Machine-learning estimates, not calculations

When Ti(i), q = 0 in HfSiO4 (I41/amd) (zircon-type) is calculated with ML-r2SCAN, the migration barrier is 0.79 eV.
When Ge on the Mg site paired with a Mg vacancy in charge state -2 in rock-salt MgO is calculated with ML-estimated r2SCAN, the migration barrier is 2.25 eV.
We ran ML-HSE06 on a Mo_Cd substitution next to P at a Cd site in zinc-blende CdTe (F-43m) and found that its Fermi-level-dependent binding energy at the valence band's top is -0.08 eV.
When the nearest-neighbour configuration of an interstitial O atom and I occupying one Si site in zinc-blende SiGe (F-43m) (an ordered alloy) is calculated with surrogate HSE06, the E_B (neutral) is 0.31 eV.
We ran ML-estimated r2SCAN on diffusing Ga interstitials with charge +3 in LaAlO3 (R-3c) (rhombohedral) and found that its migration barrier is 1.11 eV.
When Be at a Zn site paired with S substituting for O in wurtzite ZnO is calculated with estimated HSE06 (remark: shallow levels aren't counted), the transition level below conduction band (+1/0) is 2.16 eV.
We ran estimated HSE06 on a complex of a Li interstitial and an O atom at an interstitial site in germanium and found that its binding energy (positive if they attract) (between neutral defects) is 0.38 eV.
When one Na atom in an interstitial position with an interstitial F atom as its nearest neighbour in α-quartz SiO2 is calculated with ML-estimated HSE06 (remark: shallow levels aren't counted), the +1/0 charge-state transition energy above the VBM is 0.89 eV.
When a nearest-neighbor pair of an extra, interstitial chlorine atom and silicon substituting for tin in litharge-type SnO is calculated with ML-estimated HSE06, the energy gain upon Si_Sn(0) + Cl_i(+1) → Si_Sn–Cl_i(+1) is 0.62 eV.
When La on Sr's site next to Sb on Ti's site in antiferrodistortive SrTiO3 is calculated with estimated HSE06, the complex binding energy for total charge +2 is -0.18 eV.
We ran ML-predicted HSE06 on carbon substituting for gallium next to lithium in place of one gallium atom in β-Ga2O3 (remark: shallow levels aren't counted) and found that its +1/0 level, VBM-referenced is 1.23 eV.
When a nearest-neighbor pair of a Fe atom at an interstitial site and Sn in place of one Si atom in β-Si3N4 is calculated with ML-HSE06 (remark: shallow levels aren't counted), the location of ε(+2/+1) above the valence band edge is 0.6 eV.
When Li at a Hf site next to a W atom occupying a Zr site in HfZrO4 (Pc) (an ordered alloy) is calculated with estimated HSE06, the binding energy (positive if they attract) (Fermi level at the conduction band's bottom) is -1.15 eV.
When lutetium in place of one hafnium atom paired with the oxygen vacancy in ferroelectric orthorhombic HfO2 is calculated with surrogate HSE06, the pair binding energy at total charge +1 is 0.72 eV.
When O occupying one Zr site adjacent to C occupying one O site in monoclinic ZrO2 is calculated with ML-estimated HSE06 (remark: shallow levels aren't counted), the ε(-4/-6) above the valence band maximum is 4.8 eV.
When the V_N defect as a nearest neighbour of a single Si atom replacing Ga in alpha-GaN is calculated with surrogate HSE06, the association energy for Si_Ga(+1) + v_N(+1) → Si_Ga–v_N(+2) is -0.93 eV.
When vacancy-assisted Zr on Y sites (with V_Y) in charge state -2 in YOF (rhombohedral) is calculated with ML-r2SCAN, the migration barrier is 3.14 eV.
When a complex of a K_i interstitial and a Mn interstitial in crystalline InGaZnO4, with Ga and Zn ordered in rows is calculated with estimated HSE06 (remark: shallow levels aren't counted), the transition level below conduction band (+4/+3) is 2.3 eV.
We ran ML-predicted HSE06 on interstitial H next to interstitial vanadium (V, which isn't a vacancy) in BN (F-43m) (remark: shallow levels aren't counted) and found that its acceptor level (0/−) below Ec is 0.19 eV.
When the 1NN complex of one La atom in place of a host Al atom with a single Mg atom replacing Al in θ-Al2O3 is calculated with ML-predicted HSE06, the pair binding energy at total charge +1 is 0.77 eV.
When the Al_Sc-Fe_i pair in C-type Sc2O3 is calculated with estimated HSE06 (remark: shallow levels aren't counted), the energy of the -1/-2 transition above the valence band top is 5.63 eV.
We ran ML-predicted HSE06 on S at a site normally held by N next to Lu occupying one Si site in orthorhombic Si2N2O (remark: shallow levels aren't counted) and found that its +1/0 level relative to the VBM is 0.82 eV.
When vanadium hopping between interstitial positions in tetragonal O2Ti (I41/amd) (anatase, charge state +2) is calculated with ML-r2SCAN meta-GGA, the migration barrier is 1.2 eV.
When the Cu_Ge-Mg_Ge pair in alpha-quartz GeO2 (P3121) is calculated with ML-estimated HSE06 (remark: shallow levels aren't counted), the ε(-3/-4) above the valence band maximum is 4.73 eV.
When titanium at a gallium site beside aluminum at a gallium site in zinc-blende GaP is calculated with surrogate HSE06, the neutral-state association energy is 0.02 eV.
When a vanadium substitutional on Si neighboring a Re substitutional on Si in 4H-carborundum is calculated with ML-predicted HSE06, the pairing energy (positive means attraction) for neutral defects is 0.85 eV.
We ran estimated HSE06 on the N_F substitutional defect next to one Mn atom in an interstitial position in CaF2 (Fm-3m) (remark: shallow levels aren't counted) and found that its transition level above valence band (+1/0) is 4.36 eV.
When Ga in interstitial configuration [-1] in Si (diamond-cubic) is calculated with surrogate HSE06, the migration barrier is 0.98 eV.
We ran ML-estimated HSE06 on the Nb-on-Ga substitution directly beside substitutional Zn on the Ga site in cubic GaAs and found that its binding energy in the neutral charge state is 1.07 eV.
We ran estimated HSE06 on an Ag_Sn substitution next to zirconium substituting for tin in rutile SnO2 (remark: shallow levels aren't counted) and found that its +1/0 level relative to the VBM is 0.51 eV.
We ran estimated HSE06 on substitutional Cl on the P sublattice beside As replacing an In atom in zinc-blende InP (remark: shallow levels aren't counted) and found that its +2/+1 ionization level above the VBM is 1.07 eV.
When Be on Al's site next to Na on Al's site in wurtzite AlN is calculated with ML-predicted HSE06, the neutral complex dissociation energy is 0.83 eV.